Machine-learning estimates, not calculations

Formula, Symmetry, Case, Functional, Result
monoclinic HfO2, P21/c, Zr on Hf's site next to interstitial H, ML-predicted HSE06, neutral binding energy 0.21 eV
3C-SiC, -, sulfur substituting for silicon beside chlorine at a silicon site, estimated HSE06, reaction energy gain for Cl_Si(0) + S_Si(+1) → Cl_Si–S_Si(+1) 1.65 eV
bulk 2H-MoS2, -, Na interstitial immediately neighbouring Y occupying one Mo site, estimated HSE06, binding energy (positive if they attract) (Y_Mo(-2) + Na_i(+1) → Y_Mo–Na_i(-1)) 0.82 eV
bixbyite In2O3, -, substitutional La on the In sublattice next to an In vacancy, ML-estimated HSE06, binding energy with the Fermi level at the host's own trapped hole's level 0.69 eV
orthorhombic Si2N2O, -, N_O-Si_i pair, ML-HSE06, fixed-charge binding energy (q = +2) 2 eV
diamond (C), -, interstitial H atom paired with F at an interstitial site at nearest-neighbour distance, ML-predicted HSE06, complex binding energy for total charge -2 -0.6 eV
cubic Sc2O3, Ia-3, C on the Sc sublattice next to the F-on-O substitution, ML-predicted HSE06, "complex binding energy, C_Sc(+1) + F_O(+1) → C_Sc–F_O(+2) 0.65 eV"
alpha-Al2O3, -, Zr at an Al site next to a K_i interstitial, surrogate HSE06, neutral complex dissociation energy 1.88 eV
hexagonal GaN, -, Be on Ga's site next to interstitial Ga, surrogate HSE06, E_B (neutral) 5.09 eV
cubic GaAs, -, Al_Ga-Si_Ga complex, surrogate HSE06, fixed-charge binding energy for Al_Ga(0) + Si_Ga(+1) → Al_Ga–Si_Ga(+1) -0.02 eV
"Hf0.5Zr0.5O2 in hafnia's polar orthorhombic form, with Hf and Zr in alternate (001) planes", -, Be at a site normally held by Hf and one Cu atom in place of a host Hf atom side by side, ML-HSE06, neutral binding energy 1.64 eV
rutile GeO2, P42/mnm, one Be atom in place of a host Ge atom immediately neighbouring Mo at a site normally held by Ge, ML-predicted HSE06, charge-neutral pair binding energy 5.3 eV
monoclinic ZrO2, P21/c, complex of the N-on-O substitution and substitutional Te on the O site at nearest-neighbour separation, estimated HSE06, binding energy (attraction positive) for N_O(+4) + Te_O(+3) → N_O–Te_O(+7) 0.18 eV
β-Si3N4, -, Ca on the Si sublattice as a nearest neighbour of Ti on the Si sublattice, ML-HSE06, binding energy (positive if they attract) (between neutral defects) 0.59 eV
MgO, Fm-3m, P on O's site next to interstitial N, ML-predicted HSE06, binding energy (attraction positive) for P_O(+1) + N_i(+1) → P_O–N_i(+2) 2.16 eV
wurtzite AlN, -, nearest-neighbor pair of W replacing an Al atom and a Si atom occupying an Al site, ML-predicted HSE06, "energy lowering upon pairing, Si_Al(+1) + W_Al(-2) + e⁻ → Si_Al–W_Al(-2) 1.36 eV"
hexagonal BN, -, interstitial Be next to interstitial Cu, ML-estimated HSE06, binding energy (positive if they attract) (Be_i(0) + Cu_i(-1) → Be_i–Cu_i(-1)) 1 eV
zincite (ZnO), -, complex of arsenic at an oxygen site and nitrogen at an oxygen site, estimated HSE06, charge-conserving binding energy for As_O(0) + N_O(-1) → As_O–N_O(-1) 0.37 eV
zinc-blende ZnSe, F-43m, nearest-neighbour pair of the P-on-Se substitution and a vacancy left by a missing Zn atom, ML-HSE06, neutral-state association energy 1.17 eV
tetragonal SrTiO3, -, Sn_Ti substitutional defect and a single B atom replacing Sr side by side, estimated HSE06, binding energy of the pair in charge state +2 0.12 eV
diamond-cubic Ge, Fd-3m, B_Ge-Zn_Ge pair, ML-predicted HSE06, binding energy for all-neutral constituents -0.6 eV
alpha-quartz SiO2, P3221, vacancy left by a missing Si atom and a single Ca atom replacing Si on neighbouring sites, ML-predicted HSE06, binding energy (positive if they attract) (between neutral defects) 4.19 eV
hexagonal La2O3, -, C occupying one La site directly beside the Ti-on-La substitution, ML-HSE06, complex binding energy with E_F at mid-gap 0.68 eV
zinc-blende InP, F-43m, substitutional Nb on the In site immediately neighbouring one Te atom in place of a host P atom, ML-estimated HSE06, binding energy (positive if they attract) (Fermi level at the conduction band's bottom) 0.35 eV